Crystal & Symmetry & Method & Plasma energy [eV] \\
\hline
Sr2Pt3Ge & Pmm2 & ML-r²SCAN & 3.90 \\
CaLa5P6 & C2/m & ML-r²SCAN & 2.31 \\